Estimates, from a fitted model

# ML-estimated enthalpy of formation [eV/atom]; ML-estimated Young's modulus [GPa]
SbO4 -0.68 87
K₂SeBr₄ -1.23 15.9
C₄OZr₅ -1.51 381
cubic CeIr (Pm-3m) -0.81 76
Cu23C6 0.30 137
NiRh₃ 0.00 316
Ge₂Lu -0.62 121
orthorhombic Al₂SiO₄Br₂ (Pnma) -2.81 75